Machine-learning estimates (not first-principles results)

ML-DFT-r2SCAN gives triclinic K5Zn2P2Pb2Au (P1, triclinic) a conduction-band effective mass of 0.54 m₀.

ML-r²SCAN+rVV10 gives RbErZnTe3 (Cmcm) a conduction-band effective mass of 0.50 m₀.

ML-DFT-r2SCAN predicts that Ba5Mg3Re2Ni3H30 (P213) has a conduction-band effective mass of 3.5 m₀.

ML-r²SCAN+rVV10 gives triclinic C22H18N4O4 (P-1, triclinic) a conduction-band effective mass of 6.1 m₀.